Surrogate-model predictions

Crystal	Space group	Case	Method	Remark	Result
zinc-blende GaAs	-	interstitial C atom with the Si-on-Ga substitution as its nearest neighbour	ML-estimated HSE06	-	binding energy with the Fermi level at mid-gap 0.48 eV
2H-MoS2	P63/mmc	Al replacing a Mo atom paired with P on the S site	ML-HSE06	shallow levels aren't counted	ε(-1/-2) − E_V 0.54 eV
α-Al2O3	R-3c	Fe occupying one Al site paired with a vacant O site at nearest-neighbour distance	ML-HSE06	shallow levels aren't counted	-1/-2 level, VBM-referenced 7.07 eV
baddeleyite-type HfO2	-	Ta_Hf-Ti_Hf complex	ML-predicted HSE06	-	binding energy in the neutral charge state 1.16 eV
bixbyite In2O3	Ia-3	Na on In's site next to Ti on In's site	ML-predicted HSE06	-	binding energy (positive if they attract) (Fermi level at mid-gap) 1.05 eV
4H-SiC	-	Ge on Si's site next to interstitial Cr	ML-predicted HSE06	-	energy released by the reaction Ge_Si(0) + Cr_i(0) → Ge_Si–Cr_i(0) -0.01 eV
GeO2	-	As(i)(+5), rutile	estimated r2SCAN	-	rate-limiting migration barrier 1.29 eV
rock-salt MgO	-	As occupying one Mg site paired with the P_Mg substitutional defect at nearest-neighbour distance	surrogate HSE06	shallow levels aren't counted	transition level above valence band (-1/-2) 5.41 eV